Rough figures, taken from calculations and perturbed at random

{"compound": "Nb", "system": "C atom at an interstitial site, bcc", "method": "approximate r2SCAN", "diffusion barrier (in all three dimensions) [eV]": 1.48}
{"compound": "La2O3", "system": "In atom at an interstitial site in the +1 charge state, hexagonal", "method": "approximate r2SCAN", "migration barrier (within the (0 0 1) plane) [eV]": 0.46}
{"compound": "InGaZnO4", "space_group": "P2/m", "system": "W_i carrying total charge +6, ordered crystalline", "method": "approximate r2SCAN", "remark": "In r2SCAN a form with the displaced host atom further from the guest, or the host further rearranged, lies up to 2.0 eV below the lowest compact form", "long-range migration barrier (along [0 1 0]) [eV]": 1.49}
{"compound": "HfO2", "system": "Nb substituting Hf and migrating via a Hf vacancy [-3], polar orthorhombic", "method": "approximate r2SCAN", "remark": "The r2SCAN search in the smaller supercell gave a path whose top lies 0.3 eV above this path's highest saddle in that same cell", "migration barrier (along [0 0 1]) [eV]": 2.26}
{"compound": "Y2O3", "space_group": "Ia-3", "system": "mobile interstitial Mn in charge state +3, bixbyite, unpaired electrons: 4", "method": "approximate r2SCAN", "remark": "r2SCAN's barrier changed by -0.33 eV from the smaller supercell to the larger, so it may not be converged in the cell's size", "migration barrier (in all three dimensions) [eV]": 0.79}
{"compound": "bixbyite In2O3", "system": "substitutional Fe on the In sublattice diffusing with a In vacancy in the -3 charge state, unpaired electrons: 5", "method": "approximate r2SCAN", "migration barrier (in all three dimensions) [eV]": 1.62}
{"compound": "ZnS", "space_group": "F-43m", "system": "mobile interstitial Na [+1], zinc-blende", "method": "approximate HSE06", "migration barrier (in all three dimensions) [eV]": 1.28}
{"compound": "GaP", "space_group": "F-43m", "system": "migration of interstitial manganese, zinc-blende, charge +2, unpaired electrons: 5", "method": "approximate HSE06", "rate-limiting migration barrier (in all three dimensions) [eV]": 0.79}
{"compound": "YOF", "system": "P on interstitial sites carrying total charge -1, rhombohedral", "method": "approximate r2SCAN", "activation energy for migration (in all three dimensions) [eV]": 0.98}
{"compound": "Sc2O3", "space_group": "Ia-3", "system": "Y migration by the vacancy mechanism, bixbyite, on Sc's site, paired with a vacancy of Sc, charge -3", "method": "approximate r2SCAN", "migration enthalpy (along [1 1 -1]) [eV]": 2.78}
{"compound": "SiO2", "space_group": "P3221", "system": "Br(i) carrying total charge +1, α-quartz", "method": "approximate r2SCAN", "migration barrier (along [0 0 1]) [eV]": 0.27}
{"compound": "AlAs", "space_group": "F-43m", "system": "interstitial Ag atom in the +1 charge state, zinc-blende", "method": "approximate r2SCAN", "hopping barrier for long-range diffusion (in all three dimensions) [eV]": 0.01}
{"compound": "β-Ga2O3", "system": "interstitially diffusing Cu, q = +2, unpaired electrons: 1", "method": "approximate HSE06", "energy barrier for diffusion (excluding formation) (along [0 1 0]) [eV]": 0.19}
{"compound": "ZrO2", "system": "interstitial Hf carrying total charge +2, monoclinic", "method": "approximate r2SCAN", "activation energy for migration (along [1 0 0]) [eV]": 2.74}